TaZnGa2Fe6Co2 (Immm) was studied in ML-r2SCAN, where its V/N equals 12.4 Å³ per atom.
Within ML-r2SCAN, CaSiP₂ (P4₁2₁2, no. 92) is found to have a V/N of 21.7 Å³ per atom.
Re₅Ga₃C (P6₃/mcm, no. 193) was studied in ML-r2SCAN, where its V/N equals 13.5 Å³ per atom.
Cs6TiAlNiH18Rh5 (C2/m) was studied in ML-r2SCAN, where its V/N equals 16.9 Å³ per atom.
Within ML-r2SCAN, Mg₂Pt₄Ge (P4/mmm, no. 123) is found to have a V/N of 15.9 Å³ per atom.
Mg3Ag2Zn4 (C2/m) was studied in ML-r2SCAN, where its V/N equals 16.9 Å³ per atom.
Ag₂SnF₆ (Cmmm, no. 65) was studied in ML-r²SCAN0, where its V/N equals 16.3 Å³ per atom.
Sr₂La₂O₅ (P3̄m1, no. 164) was studied in ML-r2SCAN, where its V/N equals 17.1 Å³ per atom.